formula  space group  theory  result
tetragonal AuAg2SbSe4  I-42m, #121  ML-r2SCAN+rVV10  plasma frequency 0.68 eV
Pd5Be6  Immm  ML-r2SCAN  plasma frequency 5.54 eV
tetragonal Cu3SnAu4Ca2  P-4m2, #115  ML-r2SCAN  plasma frequency 4.93 eV
tetragonal Ga2TaMg6  P4/mmm, #123  ML-r2SCAN  plasma frequency 4.70 eV
monoclinic AuAgTe4  P2/m, #10  ML-r2SCAN  plasma frequency 1.63 eV
tetragonal Pt2Mg3Sc3  P4/mmm, #123  ML-r2SCAN  plasma frequency 3.73 eV
Ra3Cr2MgO9  P-3m1  ML-r2SCAN  plasma frequency 0.98 eV
tetragonal Rh2Cu9Sr  P4mm, #99  ML-r2SCAN  plasma frequency 3.87 eV
La2Ru3Ga  Fmmm  ML-r2SCAN  plasma frequency 2.90 eV
Y3ScHgSe3  C2/m  ML-r2SCAN  plasma frequency 2.32 eV
tetragonal Ge5AsSe4  I4/m, #87  ML-r2SCAN+rVV10, from the Fermi surface  mean plasma frequency 4.01 eV
KAgAl3  I41md  ML-r2SCAN  plasma frequency 4.88 eV
Sc2Zn3In  Fmmm  ML-r2SCAN  plasma frequency 4.23 eV
tetragonal MnInSiNi3Ge18  I-4, #82  ML-r2SCAN  plasma frequency 2.62 eV
tetragonal RhBiNiIn5La  P4/m, #83  ML-r2SCAN  plasma frequency 3.64 eV
Ta2FeGe3  P63/mmc  ML-r2SCAN  plasma frequency 2.35 eV
ZrAgAuIn  F-43m  ML-r2SCAN  plasma frequency 5.02 eV
tetragonal Ti10Al13B2Ru5  P4/mbm, #127  ML-r2SCAN  plasma frequency 1.73 eV
monoclinic RuAg6La10Sr9  C2/m, #12  ML-r2SCAN  plasma frequency 1.58 eV
rhombohedral CdPt2Mg4  R-3m, #166  ML-r2SCAN, from the Fermi surface  mean plasma frequency 5.52 eV
orthorhombic AlMn3  Pmmm, #47  ML-r2SCAN  plasma frequency 3.09 eV
tetragonal Au2Pd3Sn3Nb12  P-4m2, #115  ML-r2SCAN  plasma frequency 2.33 eV
trigonal Pt2Pd3Fe4  P-3m1, #164  ML-r2SCAN  plasma frequency 5.62 eV
trigonal Ti2Ni2HfLa  P-3m1, #164  ML-r2SCAN  plasma frequency 3.00 eV
monoclinic Pd4Ag7Ga8Zn4  Cm, #8  ML-r2SCAN  plasma energy in r2SCAN 5.55 eV
orthorhombic Hf4N2As  Cmcm, #63  ML-r2SCAN  plasma frequency 3.10 eV
monoclinic Nb4O3  C2/m, #12  ML-r2SCAN  plasma energy in r2SCAN 3.28 eV
monoclinic Bi12AgIn3La3  P21/m, #11  ML-r2SCAN+rVV10  plasma frequency 3.05 eV
monoclinic Cu2La2P3  C2/m, #12  ML-r2SCAN  plasma frequency 0.54 eV
tetragonal Hg2Pd2Ba  I4/mmm, #139  ML-r2SCAN  plasma frequency 4.27 eV
tetragonal NiCoHoB2  I-4m2, #119  ML-r2SCAN  plasma frequency 4.67 eV
orthorhombic Bi6Sn7Ba7  Cmmm, #65  ML-r2SCAN  plasma frequency 2.21 eV